Properties predicted by machine learning for possibly hypothetical materials (not calculations).

crystal; space group; case; functional; remark; result
Ge/GaAs0.25P0.5Sb0.25 on Si0.875Ge0.125(001); -; -; ML-HSE06+SOC; this method failed a lab check; conduction-band edge of GaAs₀.₂₅P₀.₅Sb₀.₂₅ above that of Ge 0.09 eV
non-crystalline Si₀.₇₂Ta₀.₂₈OxNy (N/(N+O) = 0.36); -; -; an ML model of a learned potential; -; volumetric mass density 4.20 g/cm³
Mg₂V₃O₈; C2/m; -; ML-hybrid DFT (HSE06); -; estimated band gap 2.43 eV
non-crystalline Si₀.₉₂Mg₀.₀₈OxNy (N/(N+O) = 0.29); -; -; ML-r2SCAN+rVV10; a learned potential made the glass; volumetric mass density 2.57 g/cm³
NaSbO3/K0.5Na0.5NbO3 on SrTiO3(001); -; -; an ML model of a dielectric-dependent hybrid+SOC; this method failed a lab check; valence-band edge of NaSbO₃ above that of K₀.₅Na₀.₅NbO₃ -0.77 eV
CoSc₇I₁₂; R-3; -; ML-DFT (r2SCAN); -; valence-band hole effective mass 4.4 m0
Ba₂Co₄O₇Cl; P4/mmm; -; ML-r2SCAN+U; without LO-TO splitting; ω_max(Γ) 689 cm^-1
Ba₂CaCuRh₂F₁₄; C2/c; -; ML-hybrid DFT (HSE06); -; ε∞ 2.54
Cd₃Ga/HfO₂ interface; -; -; ML-DFT (r2SCAN); "a learned potential made the glass; this method failed a lab check"; effective work function 3.82 eV
PtGe2O6; P21/c; Ge on Pt's site; ML-r2SCAN with HSE06 band edges; further charges may be stable; (0/1−) defect level above the top of the valence band 2.98 eV
MnCo₃O₈; Immm; O interstitial; ML-hybrid DFT (HSE06); further charges may be stable; (1+/0) defect level above the top of the valence band 0.89 eV
β-(Al₀.₂₅Ga₀.₇₅)₂O₃/β-Al₀.₅In₀.₂₅Ga₁.₂₅O₃ heterojunction, coherently strained to (010)-oriented β-AlGaO₃; -; -; an ML model of a dielectric-dependent hybrid+SOC; this method failed a lab check; valence-band edge of β-Al₀.₅Ga₁.₅O₃ above that of β-Al₀.₅In₀.₂₅Ga₁.₂₅O₃ -0.08 eV
Y₂₄Al₇RuO₄₈; Cm; -; ML-DFT (r2SCAN); -; formation energy per atom -3.66 eV/atom
GaAs; F-43m; Mg on Ga's site; ML-hybrid DFT (HSE06); further charges may be stable; (0/1−) defect level above the top of the valence band 0.02 eV
Y7Se10; P-1; (1-14) surface; ML-BEEF-vdW, on RPBE's structures; -; E_ads(O) from BEEF-vdW -0.96 eV
ML PbI₂ contacted by Pd(110); -; -; ML-r2SCAN+rVV10; -; unrelaxed work of separation W_sep 1.54 J m⁻²